Estimated by a model fitted to DFT

wurtzite ZnO (P6₃mc, no. 186), nearest-neighbor Cᵢ–Liᵢ pair by ML-estimated DFT-HSE06 (remark: shallow levels aren't counted) -> transition level ε(+2/+1) measured from the VBM 1.14 eV
monoclinic ordered Hf₀.₅Zr₀.₅O₂ (Pc, no. 7), nearest-neighbor As_Hf–Feᵢ pair, compositionally ordered alloy by ML-DFT-HSE06 -> binding energy E_b for As_Hf⁻³ + Feᵢ⁻² ⇌ (As_Hf-Feᵢ)⁻⁵ (> 0 is attractive) 0.63 eV
monoclinic ZrO₂ (P2₁/c, no. 14), nearest-neighbor La_Zr–Zn_Zr pair by ML-predicted DFT-HSE06 (remark: shallow levels aren't counted) -> transition level ε(+1/0) measured from the VBM 0.36 eV
ferroelectric orthorhombic HfO₂, nearest-neighbor Mo_Hf–Beᵢ pair by surrogate DFT-HSE06 (remark: shallow levels aren't counted) -> acceptor ionization energy (0/-1) 4.46 eV